# Output of a DFT surrogate for known or invented materials (not first-principles results)

With ML-DFT-r2SCAN, we obtain for the CaCuAs (20-21) surface [P6_3/mmc, No. 194] an ionization potential of 3.37 eV.
With ML-DFT-r2SCAN, we obtain for the K2LaF5 (011) surface [Cmcm, No. 63] an ionization potential of 7.28 eV.
Calculations on the CsInZrSe2S (131) surface [Cmcm, No. 63] with ML-r²SCAN+rVV10 yield an ionization potential of 4.13 eV.
With ML-r²SCAN+rVV10, we obtain for the (100) surface of ZnPS [P21/c] an ionization potential of 5.28 eV.
With ML-DFT-r2SCAN, we obtain for the (010) surface of Ca3Sc2TiTl2O9 [Imm2] an ionization potential of 5.34 eV.
Calculations on the Rb2SiSb2 (010) surface [Ibam, No. 72] with ML-DFT-r2SCAN yield an ionization potential of 2.71 eV.
Calculations on the (0001) surface of Tm2S3 [R-3c] with ML-DFT-r2SCAN (remark: 4f levels left out) yield an ionization potential of 7.50 eV.
With ML-r²SCAN+rVV10, we obtain for the Sb3AsO6 (010) surface [P-1, No. 2] an ionization potential of 5.85 eV.
Calculations on the ZnTiWO6 (101) surface [Pbcn, No. 60] with ML-DFT-r2SCAN yield an ionization potential of 7.49 eV.
Calculations on the (010) surface of Cs2Mg6Ga3AgO12 [P-1] with ML-DFT-r2SCAN yield an ionization potential of 3.13 eV.
Calculations on the ScNbO4 (100) surface [I4_1/amd, No. 141] with ML-DFT-r2SCAN yield an ionization potential of 7.85 eV.
With ML-DFT-r2SCAN, we obtain for the Cu9Ag3N44 (10-1) surface [P2_1, No. 4] an ionization potential of 5.34 eV.
Calculations on the NiV3(PO4)6 (101) surface [P1, No. 1] with ML-r²SCAN+U yield an ionization potential of 8.30 eV.
With ML-DFT-r2SCAN, we obtain for the Ce2Mg2BeP5N7 (110) surface [Pna2_1, No. 33] an ionization potential of 3.30 eV.
With ML-r²SCAN+rVV10, we obtain for the (110) surface of Mg4CdTe5 [I-4] an ionization potential of 6.06 eV.
With ML-DFT-r2SCAN, we obtain for the (100) surface of MgNi15Si8O32 [C2/m] an ionization potential of 6.14 eV.
With ML-r²SCAN+rVV10, we obtain for the NaF (112) surface [P-4m2, No. 115] an ionization potential of 7.17 eV.
With ML-DFT-r2SCAN, we obtain for the NaCuZrS3 (010) surface [Cmcm, No. 63] an ionization potential of 3.09 eV.
With ML-DFT-r2SCAN, we obtain for the BaPb2Cl6 (10-12) surface [P-31m, No. 162] an ionization potential of 6.96 eV.
Calculations on the CdSbSe2Cl (10-1) surface [C2/m, No. 12] with ML-r²SCAN+rVV10 yield an ionization potential of 5.84 eV.
Calculations on the (100) surface of Cu2MgSiSe4 [Pmm2] with ML-r²SCAN+rVV10 yield an ionization potential of 5.08 eV.
Calculations on the KInSiS4 (010) surface [Cmcm, No. 63] with ML-DFT-r2SCAN yield an ionization potential of 4.97 eV.
With ML-r²SCAN+rVV10, we obtain for the K2SrCdSb2 (100) surface [Pmc2_1, No. 26] an ionization potential of 2.38 eV.
With ML-DFT-r2SCAN, we obtain for the (010) surface of Pb2As2O7 [Cmc21] an ionization potential of 6.62 eV.